Approximate values: calculated results with some random noise added.

For a system consisting of the B–vacancy complex (B_{Be}–V_{Be}) in wurtzite BeO (P6_3mc, #186), the approximate DFT-HSE06 binding energy (positive if they attract) (B_Be(+1) + v_Be(-1) → B_Be–v_Be(0)) is 0.98 eV.
The approximate PBE0 value of the binding energy (positive if they attract) (N_O(+1) + Sn_In(+1) → N_O–Sn_In(+2)) for the N–Sn complex (N_{O}–Sn_{In}) in cubic In2O3 is 0.2 eV.
The table lists the approximate DFT-HSE06 binding energy (positive if they attract) (Ti_Si(0) + v_C(-2) → Ti_Si–v_C(-2)) for the Ti–vacancy complex (Ti_{Si}–V_{C}) in 4H-SiC as 2.9 eV.
We report the approximate DFT-HSE06 binding energy (positive if they attract) (Fermi level at mid-gap) for the Ag–vacancy complex (Ag_{Zn}–V_{Zn}) in zinc oxide (ZnO) as about 0.4 eV.
Density functional theory with approximate PBE0 puts the binding energy (positive if they attract) (In_Sn(0) + N_O(+4) → In_Sn–N_O(+4)) for the In–N complex (In_{Sn}–N_{O}) in rutile SnO2 (remark: In_Sn–N_O(+4) may not be converged; N_O(+4) may not be converged; the host may rearrange around N_O(+4)) at about 3.0 eV.
The approximate DFT-r2SCAN data give the binding energy (positive if they attract) (La_Hf(-1) + v_O(-1) → La_Hf–v_O(-2)) for the La–vacancy complex (La_{Hf}–V_{O}) in monoclinic HfO2 as 0.4 eV.
We report the approximate DFT-HSE06 binding energy (positive if they attract) (Fermi level at the conduction band's bottom) for N on Ge's site next to Si on Ge's site in diamond-cubic Ge (Fd-3m) as about 0.3 eV.
For the Ge–Sc complex (Ge_{Al}–Sc_{Al}) in aluminum nitride (AlN), the approximate DFT-HSE06 binding energy (positive if they attract) (Fermi level at the valence band's top) is about 0.15 eV.
Applied to the As–Se complex (As_{Si}–Se_{Si}) in Si, approximate DFT-HSE06 gives the binding energy (positive if they attract) (Fermi level at mid-gap) as about 0.72 eV.
Our approximate DFT-HSE06 estimate of the binding energy (positive if they attract) (Fermi level at the conduction band's bottom) for the O–vacancy complex (O_{N}–V_{Si}) in beta-Si3N4 (P6_3/m, #176) (remark: O_N–v_Si can rearrange into a lower defect; the host may rearrange around O_N(-3); some electrons of O_N(-3) may be the host's own; v_Si(-4) may not be converged; v_Si can rearrange into a lower defect) is 0.05 eV.
Approximate PBE0 predicts the binding energy (positive if they attract) (Hf_In(+1) + W_In(+3) → Hf_In–W_In(+4)) for the Hf–W complex (Hf_{In}–W_{In}) in indium gallium zinc oxide (InGaZnO4) (P2/m, #10, compositionally ordered alloy) (remark: Hf_In–W_In(+4) may not be converged; W_In(+3) may not be converged) to be -0.35 eV.
Result for the Si–Si complex (Si_{Ge}–Si_{Ge}) in quartz-type GeO2, approximate DFT-HSE06 level, binding energy (positive if they attract) (Fermi level at mid-gap): about -0.3 eV.
